Crystal, Space group, Method, Reflectivity at the bottom of the spectral dip [%]
Rh35GaAl7Li28, P4/mmm, ML-DFT-r2SCAN, 46
Y2Pt3In5, Cmc21, ML-DFT-r2SCAN, 48
Ag2Ca2Sn, C2/m, ML-DFT-r2SCAN, 49
Al3In3Y2Ca, Amm2, ML-DFT-r2SCAN, 56
PtTi4Te8, P-6m2, ML-DFT-r2SCAN, 37
Cu3ZnSi6, R-3m, ML-DFT-r2SCAN, 49
PtTi2Si, Pm, ML-DFT-r2SCAN, 46
BaAg4O8, R-3m, ML-DFT-r2SCAN, 20
NiP2Te4, I-4m2, ML-DFT-r2SCAN, 46
Hf2Fe, Fd-3m, ML-DFT-r2SCAN, 51
Y4Zn2SnGa, R-3m, ML-DFT-r2SCAN, 51
Fe8ThY3, R3m, ML-DFT-r2SCAN, 51
Hf4SrRh, F-43m, ML-DFT-r2SCAN, 47
PdAu2Mg7, I4/mmm, ML-DFT-r2SCAN, 65
Pt3Mg2Y, P4/mmm, ML-DFT-r2SCAN, 52
Pd2RhSc3, P4/mmm, ML-DFT-r2SCAN, 24